This document contains no calculations or measurements, only machine-learned estimates of what each named method would give. Some random noise has been added.

Applied to Ga(010) deposited over 7.5 Mg atoms per square nanometre on 4H-structured SiC(11-20) (remark: not checked against measurements), ML-r2SCAN gives the relaxed work of separation as 1.3 J/m^2.
The ML-r2SCAN prediction for the segregation energy per atom (most stable interface position minus a position inside the semiconductor) of C at an interstitial site at the boundary between Si(110) and a film of HfGe₂ (remark: an idealized interface) is -2.2 eV.
For diamond cubic Si (Fd-3m) containing a single O interstitial attached to the vacancy-centred As2V cluster, the ML-HSE06 trapping energy (energy released when the neutral cluster binds one more neutral interstitial) is 2.7 eV.
In the ML-HSE06 description of a vacancy–hafnium defect pair (V_Ge–Hf_i) in α-germanium, the binding energy (> 0 is attractive) for neutral defects is 3.03 eV.
ML-r2SCAN | Pt(001) on Hf-terminated SrHfO₃(010) with 10.5 atoms/nm² of F trapped beneath the film (remark: not checked against measurements) | relaxed work of adhesion | 1.1 J/m^2
In ML-r²SCAN+rVV10, the relaxed work of separation (cost per unit area of detaching the film, with the impurity on the more favourable face) associated with TiO2-terminated SrTiO₃(001) coated with TiN(001), with 1.1e15 N atoms per square centimetre at the boundary (remark: this method failed a lab check: a work of adhesion's change between two substrates) is about 0.5 J/m^2.
In the case of substitutional Li next to substitutional Nb (Li_Ge–Nb_Ge) in diamond-cubic Ge, the pairing energy for neutral pair from neutral constituents (energy cost of separating the pair) from ML-HSE06 is about 2.53 eV.
In this work, the binding energy of the complex (isolated defects minus complex) for neutral defects for the W_i–Ca_Ge pair in diamond-cubic germanium at the ML-HSE06 level is about 2.08 eV.
With ML-HSE06, the pair binding energy for neutral pair from neutral constituents (energy released on pairing) for the (Be(Si) + Re(Si)) complex in diamond cubic Si is 0.48 eV.
For reference, the ML-r2SCAN dopant segregation energy (positive if the dopant prefers the semiconductor interior to every interface site) for a single Pd interstitial at an interface site in the amorphous SnO₂/Si(001) stack (remark: an idealized interface; a learned potential made the glass) is -0.5 eV.
Based on ML-r2SCAN, the interfacial work of separation for Nb(110)/La₂O₃(0001) with H at 1/4 monolayer coverage between film and substrate (remark: not checked against measurements) is estimated at 1.2 J/m^2.
Entry for the (Sb(O) + Y(La)) complex in A-lanthanum oxide: ML-HSE06 binding energy of the complex (isolated defects minus complex) for neutral defects = 0.3 eV.
If ML-HSE06 is used for a vacancy decorated with three Se on adjacent substitutional sites in elemental silicon-I with the Al interstitial attached, the resulting neutral-interstitial binding energy is 2.1 eV.
